Surrogate-model predictions.

Calculations on the La<sub>2</sub>MoO<sub>6</sub> (102) surface (I4<sub>1</sub>/acd) with ML-r2SCAN yield a predicted surface band gap of 2.9 eV. Calculations on the Ag<sub>2</sub>BaS<sub>2</sub>SnTe<sub>2</sub> (10-1) surface (C2) with ML-r2SCAN+rVV10 yield a predicted surface band gap of 0.5 eV. With ML-r2SCAN, we obtain for the (110) surface of Rb2CdO2 (I4/mmm) a predicted surface band gap of 2.0 eV. With ML-r2SCAN+rVV10, we obtain for the Cs<sub>2</sub>I<sub>4</sub>Pd (111) surface (P4/mmm) a predicted surface band gap of 1.1 eV. With ML-r2SCAN, we obtain for the Ac<sub>2</sub>O<sub>6</sub>S (310) surface (C2/c) a predicted surface band gap of 5.0 eV. With ML-r2SCAN, we obtain for the GeK<sub>2</sub>Mg<sub>3</sub>Na<sub>4</sub>Si<sub>2</sub> (0001) surface (P-3) a predicted surface band gap of 0.2 eV. Calculations on the Na<sub>3</sub>Sb<sub>4</sub>Tb<sub>3</sub> (110) surface (I-43d) with ML-r2SCAN (remark: 4f levels left out) yield a predicted surface band gap of 0.4 eV. Calculations on the C<sub>2</sub>H<sub>8</sub>I<sub>2</sub>CuN<sub>4</sub> (111) surface (C2/c) with ML-r2SCAN+rVV10 yield a predicted surface band gap of 1.0 eV. With ML-r2SCAN+rVV10, we obtain for the (100) surface of Tl2Cu2Ge3PbSe9 (Pmm2) a predicted surface band gap of 0.9 eV. With ML-r2SCAN, we obtain for a (110)-oriented RaY₂Nb₂O₉ surface (#6) a predicted surface band gap of 3.0 eV. Calculations on the Al<sub>5</sub>Ba<sub>2</sub>P<sub>5</sub> (102) surface (Pnma) with ML-r2SCAN+rVV10 yield a predicted surface band gap of 0.5 eV. With ML-r2SCAN, we obtain for the Ba<sub>3</sub>O<sub>8</sub>V<sub>2</sub> (11-26) surface (R-3m) a predicted surface band gap of 4.0 eV. With ML-r2SCAN+rVV10, we obtain for the (10-10) surface of K3Rb3Bi4Cl18 (P-3m1) a predicted surface band gap of 3.2 eV. Calculations on the Ir<sub>2</sub>O<sub>9</sub>SbSr<sub>2</sub> (001) surface (C2) with ML-r2SCAN yield a predicted surface band gap of 0.0 eV. With ML-r2SCAN, we obtain for the (001) surface of Zn3BeSe4 (I-42m) a predicted surface band gap of 2.5 eV. With ML-r2SCAN, we obtain for the aluminum arsenate (001) surface (I4<sub>1</sub>/a) a predicted surface band gap of 3.8 eV. Calculations on a (10-14)-oriented TlErSe₂ surface (#166) with ML-r2SCAN+rVV10 (remark: 4f levels left out) yield a predicted surface band gap of 1.3 eV. With ML-r2SCAN+rVV10, we obtain for the AlCrSe<sub>3</sub> (010) surface (Cmc2<sub>1</sub>) a predicted surface band gap of 0.9 eV. With ML-r2SCAN+U, we obtain for the GeRu<sub>2</sub>Se<sub>4</sub> (100) surface (P2<sub>1</sub>/c) a predicted surface band gap of 0.2 eV. Calculations on the S<sub>6</sub>Sb<sub>3</sub>Y (10-1) surface (P2<sub>1</sub>/m) with ML-r2SCAN+rVV10 yield a predicted surface band gap of 1.0 eV. With ML-r2SCAN, we obtain for the dysprosium vanadate (110) surface (Cmcm) (remark: 4f levels left out) a predicted surface band gap of 2.9 eV. Calculations on the Lu<sub>2</sub>MoSe<sub>6</sub> (101) surface (I-42m) with ML-r2SCAN yield a predicted surface band gap of 0.4 eV. Calculations on the Cu<sub>3</sub>O<sub>8</sub>Ta<sub>2</sub> (10-10) surface (P3m1) with ML-r2SCAN yield a predicted surface band gap of 0.4 eV. With ML-r2SCAN, we obtain for the Ga<sub>2</sub>N<sub>4</sub>Sr<sub>3</sub> (100) surface (C2/c) a predicted surface band gap of 1.1 eV. With ML-r2SCAN+rVV10, we obtain for the (001) surface of CSeO4 (P-1) a predicted surface band gap of 4.1 eV. With ML-r2SCAN+rVV10, we obtain for the (101) surface of LiBaSb (Pnma) a predicted surface band gap of 0.9 eV. Calculations on the Cd<sub>8</sub>ReTe<sub>12</sub>Zn<sub>3</sub> (001) surface (P1) with ML-r2SCAN+rVV10 yield a predicted surface band gap of 0.6 eV. With ML-r2SCAN, we obtain for the MgO<sub>3</sub> (31-1) surface (C2/m) a predicted surface band gap of 2.1 eV. Calculations on the MgO<sub>5</sub>Si<sub>2</sub> (110) surface (P-1) with ML-r2SCAN yield a predicted surface band gap of 5.0 eV. With ML-r2SCAN, we obtain for the BaCu<sub>2</sub>F<sub>8</sub> (213) surface (I422) a predicted surface band gap of 1.4 eV. Calculations on the AsCd (100) surface (Pbca) with ML-r2SCAN yield a predicted surface band gap of 0.4 eV. With ML-r2SCAN+rVV10, we obtain for the (10-1) surface of KYSiS4 (P21) a predicted surface band gap of 2.8 eV.